Formula, Theory, Remark, Result
TiRu/a-SiO2 interface, ML-r2SCAN meta-GGA, a learned potential made the glass; this method failed a lab check, effective work function (EWF) 3.9 eV
monolayer PdSe2/graphite interface, ML-r²SCAN+rVV10, -, ideal work of separation (unrelaxed) 0.3 J m⁻²